Estimates, from a fitted model

For each compound: ML-estimated band gap [eV]; ML-estimated volume per atom [Å³]; ML-estimated polycrystalline bulk modulus [GPa]; ML-estimated Debye temperature [K]
Sr3Bi0.04Sb0.96N 1.10 27.8 52 294
HgIn2S0.4Te3.6 0.98 33.2 29 153
KCe3Br10 3.65 32.1 23 160
TaAgCdS4 1.62 21.7 64 200
TbRhS0.57O2.43 (Pnma, No. 62) 1.45 12.77 160 382
Li3Fe0.96Ni0.04N2 1.39 9.59 80 601
Fe0.78Cu0.22Co2S4 0.19 15.35 110 403
NbFeS4 0.73 18.50 53 310